Estimated by a model fitted to DFT

Q: What does estimated r2SCAN+rVV10 give for hexagonal Cr2AlC(0001) on a cubic K2Pt(111) substrate (remark: this method failed a lab check: work of separation)?
A: The ideal work of separation is 0.82 J/m^2.

Task: estimate the estimated r2SCAN+rVV10 result for AlB2-type YSi2(10-11) on an orthorhombic Pd7Se4(100) substrate.
Answer: ideal work of separation 2.62 J/m^2

Task: estimate the estimated r2SCAN+rVV10 result for fluorite-type NiSi2(110) on a perovskite KMgH3(100) substrate (remark: this method failed a lab check: work of separation).
Answer: ideal work of separation 0.65 J/m^2

Task: estimate the estimated r2SCAN+rVV10 result for Pm-3m CuAu3(111) on P6/mmm ZrB2(0001).
Answer: ideal work of separation 3.86 J/m^2

Q: What does estimated r2SCAN+rVV10 give for trigonal Co2AlSi2(0001) on a cubic YPt3(111) substrate?
A: The ideal work of separation is 3.22 J/m^2.

Q: What does estimated r2SCAN+rVV10 give for rutile RuO2(110) on a face-centered cubic Ni(111) substrate?
A: The ideal work of separation is 2.3 J/m^2.

Task: estimate the estimated r2SCAN+rVV10 result for cubic TiRu(100) on a proustite Ag3AsS3(11-20) substrate (remark: this method failed a lab check: work of separation).
Answer: ideal work of separation 3.01 J/m^2

Q: What does estimated r2SCAN+rVV10 give for R-3m B6P(10-11) on F-43m InAs(100)?
A: The ideal work of separation is 2.54 J/m^2.

Task: estimate the estimated r2SCAN+rVV10 result for cubic Laves phase NdPt2(110) on a tetragonal Ca4Sb2O(001) substrate (remark: this method failed a lab check: work of separation).
Answer: ideal work of separation 1.5 J/m^2

Task: estimate the estimated r2SCAN+rVV10 result for tetragonal Ti2N(110) on a bcc Na(100) substrate.
Answer: ideal work of separation 1.11 J/m^2

Task: estimate the estimated r2SCAN+rVV10 result for tetragonal BiOI(001) on a cubic LaP(100) substrate.
Answer: ideal work of separation 0.38 J/m^2

Q: What does estimated r2SCAN+rVV10 give for rhombohedral AgScO2(0001) on a tetragonal ScPO4(100) substrate?
A: The ideal work of separation is 0.69 J/m^2.

Task: estimate the estimated r2SCAN+rVV10 result for hexagonal InN(10-10) on a tetragonal MgSiAs2(001) substrate.
Answer: ideal work of separation 1.73 J/m^2

Q: What does estimated r2SCAN+rVV10 give for rhombohedral B13C2(01-12) on an α2-Ti3Al(0001) substrate?
A: The ideal work of separation is 5.37 J/m^2.

Q: What does estimated r2SCAN+rVV10 give for cubic TbHg(100) on an AuCu3-type TmIn3(100) substrate?
A: The ideal work of separation is 2.38 J/m^2.

Q: What does estimated r2SCAN+rVV10 give for orthorhombic SrNbO3(100) on an α-Ga(001) substrate?
A: The ideal work of separation is 1.69 J/m^2.

Task: estimate the estimated r2SCAN+rVV10 result for cubic RbMnF3(100) on a tetragonal CaHCl(001) substrate.
Answer: ideal work of separation 0.41 J/m^2

Q: What does estimated r2SCAN+rVV10 give for hexagonal Ti2AlC(0001) on a cubic CaF2(110) substrate (remark: this method failed a lab check: work of separation)?
A: The ideal work of separation is 0.92 J/m^2.

Q: What does estimated r2SCAN+rVV10 give for B2 HoMg(100) on an orthorhombic Sc2Se3(001) substrate (remark: this method failed a lab check: work of separation)?
A: The ideal work of separation is 1.95 J/m^2.

Task: estimate the estimated r2SCAN+rVV10 result for Pmmn CuTe(001) on P-6m2 NbN(10-11).
Answer: ideal work of separation 2.05 J/m^2

Task: estimate the estimated r2SCAN+rVV10 result for cubic ScPt(110) on a trigonal CuScS2(11-20) substrate (remark: this method failed a lab check: work of separation).
Answer: ideal work of separation 1.38 J/m^2

Task: estimate the estimated r2SCAN+rVV10 result for P-6m2 MoC(10-10) on P41212 Ti5Si4(100).
Answer: ideal work of separation 4.54 J/m^2

Q: What does estimated r2SCAN+rVV10 give for hexagonal SrPd5(10-10) on an orthorhombic Nb2B3(010) substrate?
A: The ideal work of separation is 4.47 J/m^2.

Q: What does estimated r2SCAN+rVV10 give for monoclinic NbAs2(001) on a hexagonal Hf2S(0001) substrate?
A: The ideal work of separation is 4.03 J/m^2.

Q: What does estimated r2SCAN+rVV10 give for cubic ScPt(111) on a monoclinic Pt6Si5(001) substrate?
A: The ideal work of separation is 3.06 J/m^2.

Task: estimate the estimated r2SCAN+rVV10 result for trigonal Co2AlSi2(11-20) on an orthorhombic Ag2SiO3(010) substrate (remark: this method failed a lab check: work of separation).
Answer: ideal work of separation 2.14 J/m^2

Q: What does estimated r2SCAN+rVV10 give for P4/mmm FePt(001) on I4/mmm Sr3Ti2O7(001) (remark: this method failed a lab check: work of separation)?
A: The ideal work of separation is 0.75 J/m^2.

Task: estimate the estimated r2SCAN+rVV10 result for loellingite FeAs2(101) on a kesterite Cu2ZnGeTe4(001) substrate.
Answer: ideal work of separation 1.32 J/m^2

Q: What does estimated r2SCAN+rVV10 give for P63/mmc Tl(0001) on R-3m RbErO2(0001) (remark: this method failed a lab check: work of separation)?
A: The ideal work of separation is 0.33 J/m^2.

Q: What does estimated r2SCAN+rVV10 give for cubic Nb3Sn(100) on a monoclinic InTaO4(110) substrate (remark: this method failed a lab check: work of separation)?
A: The ideal work of separation is 2.48 J/m^2.

Task: estimate the estimated r2SCAN+rVV10 result for D022 NbGa3(101) on a hexagonal MgTe(10-10) substrate (remark: this method failed a lab check: work of separation).
Answer: ideal work of separation 1.11 J/m^2

Task: estimate the estimated r2SCAN+rVV10 result for cubic PbSe(111) on a tetragonal TlInTe2(100) substrate.
Answer: ideal work of separation 0.32 J/m^2